ML-r2SCAN+rVV10 with HSE06 band edges predicts that a cubic Fe(110)/monoclinic BaBiO₃(101̄) Schottky contact (remark: this method failed a lab check) has a hole barrier height of 0.81 eV.

ML-r2SCAN+rVV10 with HSE06 band edges gives a cubic LaPd₃(111)/tetragonal Cu₂ZnSnSe₄(100) Schottky contact (remark: this method failed a lab check) a hole barrier height of 0.51 eV.